Surrogate-model predictions

ML-predicted r2SCAN+rVV10 gives cubic LuS(100) on orthorhombic AlInN$_{2}$(010) [wurtzite (10-10)] (remark: this method failed a lab check: work of separation) a work of interfacial separation of 2.04 J/m^2. ML-predicted r2SCAN+rVV10 predicts that NiAs-type RhTe(10-10) on orthorhombic CaTi$_{2}$O$_{4}$(021) has a work of interfacial separation of 2.04 J/m^2. ML-predicted r2SCAN+rVV10 gives hexagonal Zr(10-11) on rhombohedral Bi$_{4}$Se$_{3}$(0001) a work of interfacial separation of 3.05 J/m^2. ML-predicted r2SCAN+rVV10 predicts that Im-3m Cr(100) on P63mc InN(10-10) (remark: this method failed a lab check: work of separation) has a work of interfacial separation of 2.38 J/m^2. ML-predicted r2SCAN+rVV10 predicts that P213 RhSi(110) on Pm-3m ScRh3(110) has a work of interfacial separation of 4.3 J/m^2. ML-predicted r2SCAN+rVV10 gives Pm-3n W(110) on P-31m Ta2N(10-10) a work of interfacial separation of 4.65 J/m^2. ML-predicted r2SCAN+rVV10 gives K(110) deposited on Si-ended Mo$_{5}$Si$_{3}$(110) (W5Si3 structure) (remark: this method has passed no lab check, and failed one on pairs that react) a work of separation (WoS) of 1.09 J/m^2. ML-predicted r2SCAN+rVV10 gives cubic LaMg(110) on antifluorite Rh$_{2}$P(110) a work of interfacial separation of 3.56 J/m^2. ML-predicted r2SCAN+rVV10 predicts that P4/mmm FeNi(001) on Pnma IrGe(101) has a work of interfacial separation of 3.79 J/m^2. ML-predicted r2SCAN+rVV10 predicts that cubic YB$_{6}$(110) on cubic KZnF$_{3}$(110) (remark: this method failed a lab check: work of separation) has a work of interfacial separation of 1.46 J/m^2. ML-predicted r2SCAN+rVV10 predicts that CsCl-type VTc(110) on cubic BaNbO$_{3}$(100) has a work of interfacial separation of 2.62 J/m^2. ML-predicted r2SCAN+rVV10 predicts that cubic BaMoO$_{3}$(100) on cubic TiW(100) [bcc (100)] has a work of interfacial separation of 3.57 J/m^2.